# Learned estimates of DFT results for known or invented materials

At the ML model of a dielectric-dependent hybrid with spin–orbit coupling level, β-Al1.25In0.5Ga0.25O3/β-Al0.5Ga1.5O3 on β-Al0.25In0.25Ga1.5O3(001) (remark: this method failed a lab check) shows a valence-band offset (β-Al1.25In0.5Ga0.25O3 minus β-Al0.5Ga1.5O3) of -0.18 eV. At the ML-r²SCAN level, Mg2WCo5B2 (space group P4/mbm) shows a compression modulus of 192 GPa. According to ML-r²SCAN, Sc2Zn9Ga2Cu16Ru4 (space group I4/mmm) has a plasma energy of 3.61 eV. At the ML-r²SCAN level, amorphous SiO2/HfO2 with an oxide layer of 75% La and 25% Sc (remark: a learned potential made the glass; this method failed a lab check; the HfO2 is largely crystalline) shows a threshold-voltage change (ΔVTH) of -0.540 V. At the ML-r2SCAN+rVV10 level, Ir(001) on RhSi(110) (FeSi structure) (remark: this method failed a lab check) shows a work of separation of 4.49 J/m^2. At the ML-r2SCAN+rVV10 with HSE06 band edges level, R-3m Bi2Te3(0001) on C2/m Al2O3(100) shows a valence-band offset (Bi2Te3 minus Al2O3) of 2.50 eV. At the ML-HSE06 level, a silver monovacancy (V_Ag) in Ag3AsS4 (space group I-42m, tetragonal) (remark: further charges may be stable) shows a (0/-) thermodynamic transition level above the valence band edge of 0.08 eV. According to ML-r²SCAN, Zr9Al4O3(10-11) (space group P63/mmc, hexagonal) has a work function of 3.55 eV.